## (101̄)-oriented Ba₂Be₄SbP₃ surface (space group P2₁/m)
ML-r2SCAN+rVV10 results
predicted E_g,surf: 0.58 eV

## Hg₂Sb₃Br (space group C2/c)
ML-r2SCAN+rVV10 and r2SCAN results
max. polar LO freq.: 184 cm^-1